ML estimates (not calculations).

When Tc2P3 [Fmmm, orthorhombic] is calculated with ML-r2SCAN, the plasma frequency is 2.80 eV. When the junction between In0.75Al0.25As0.5625P0.4375 and InxAl1−xAs (x = 0.5) on InP(001) is calculated with ML-HSE06 + spin-orbit coupling (remark: this method failed a lab check), the CBO (second layer relative to the first layer) is 0.15 eV. We ran ML-r2SCAN+rVV10 on amorphous SiSrAlOxNy (Si:Sr:Al = 60:21:19, O:N = 81:19) (remark: a learned potential made the glass) and found that its formation energy per atom is -2.74 eV/atom. We ran ML-HSE06 on RbBSe3 [P21/c, monoclinic] and found that its predicted electronic band gap is 2.55 eV.